RbAgUCl6 [R-3] by ML-r2SCAN+U -> CB1–CB2 separation within the CBM spin channel 0.02 eV
MgFe2Br8 [C2/m] by ML-r2SCAN+U+rVV10 -> CB1–CB2 separation within the CBM spin channel 0.01 eV
Na2CoSe2 [Ibam] by ML-r2SCAN meta-GGA -> CB1–CB2 separation within the CBM spin channel 0.01 eV
MgMn3(WO4)6 [P1] by ML-r2SCAN+U -> CB1–CB2 separation within the CBM spin channel 0.48 eV
MgMn3(SO4)6 [P1] by ML-r2SCAN+U -> CB1–CB2 separation within the CBM spin channel 0.12 eV
Ni2VF4 [I4/mmm] by ML-r2SCAN+U -> CB1–CB2 separation within the CBM spin channel 0.34 eV
Rb4KCu3F12 [I4/mmm] by ML-r2SCAN meta-GGA -> CB1–CB2 separation within the CBM spin channel 0.05 eV
Mn3BiO6 [P1] by ML-r2SCAN+U -> CB1–CB2 separation within the CBM spin channel 0.52 eV